ML-r2SCAN+rVV10 shifted to the HSE06 gap gives CsS2 (No. 122) a lowest photon energy with direct absorption coefficient α_dir ≥ 10 μm⁻¹ of 3.57 eV.
ML-r²SCAN gives HfNiP2 (P-3m1) an absorption cross section per particle volume (C_abs/V) for a small sphere immersed in water, 400 to 700 nm of 15.0 μm²/μm³.
ML-r²SCAN predicts that BaPt5Si2 (No. 71) has a smallest principal plasma frequency of 3.20 eV.
ML-r2SCAN+rVV10 predicts that CsCe2Cl6 (No. 12) has a magnetization of 0.107 T.